Surrogate-model predictions

| Crystal | Theory | Remark | Work of separation [J/m²] |
|---|---|---|---|
| I4/mmm Pt2Si(100) on Cmce FeSi2(110) | estimated r2SCAN+rVV10 | this method failed a lab check: work of separation | 3.1 |
| P63/mmc Cr2AlC(0001) on Fm-3m Ni(111) | estimated r2SCAN+rVV10 | - | 5.43 |